Machine-learning estimates for materials that may not exist (not calculations).

Crystal & Space group & System & Theory & Specific surface energy [J m⁻²] \\
\hline
orthorhombic MnPdSn$_{2}$O$_{6}$ & Cmmm & (021) slab & ML-r²SCAN & 1.06 \\